Estimated by a model fitted to DFT

{"formula": "SiC", "sg": "F-43m", "case": "As migration by the vacancy mechanism, 3C, on C's site, paired with a vacancy of C, charge -1", "xc": "ML-r2SCAN", "hopping barrier for long-range diffusion [eV]": 4.33}
{"formula": "monoclinic HfO2", "case": "B_int^-1", "xc": "estimated r2SCAN", "migration enthalpy [eV]": 1.88}